Approximate values from a learned model (not simulated directly)

crystal, symmetry, method, remark, result
Ga3AlSc8N12, No. 156, ML-r2SCAN, -, shear modulus 127 GPa
Ti2TaZn6, P6/mmm, ML-r2SCAN, -, bulk modulus 131 GPa
AuAlSc4, No. 15, ML-r2SCAN, -, estimated band gap 0.0 eV
TaNb6Co, Cmmm, ML-r2SCAN, -, estimated band gap 0.0 eV
Au(001) in contact with ThO2(110), -, ML-r2SCAN+rVV10 with HSE06 band edges, -, electron barrier 4.0 eV
Se81Si12Ga7 glass, -, ML-r2SCAN+D3, a learned potential made the glass, estimated gap without tail states 1.6 eV
Ti3HfPr3LaSe14, No. 4, ML-r2SCAN, -, mean lattice thermal conductivity with one isotope of each element at 300 K by the Boltzmann equation in r2SCAN 0.8 W/(m K)
La2Ni3/Ge(111) interface, -, ML-r2SCAN, -, interface energy -1.6 J/m²